Estimates, from a fitted model

For each compound: ML-estimated band gap energy [electron-volts]; ML-estimated dielectric constant; ML-estimated thermal conductivity κ [W/m·K]; ML-estimated Debye temperature θ_D [K]
H0.02Li0.98ZnN | 1.9, 13.3, 10.6, 637
Sn₀.₃Ge₀.₇Se | 1.0, 28.7, 0.82, 203
Cs₂AgBiBr₄.₄₈I₁.₅₂ | 2.2, 12.7, 0.300, 130
P2₁/c Li₃Er₂B₃O₉ | 6.2, 10.3, 2.43, 490
LaSe₆I₈F₄ | 1.6, 9.1, 0.57, 130
LaCsZnSe₃ | 2.8, 10.9, 0.80, 165
Ca2GaClO3 | 4.8, 12.0, 3.84, 438
CdSnN₂ | 0.9, 13.1, 29.4, 363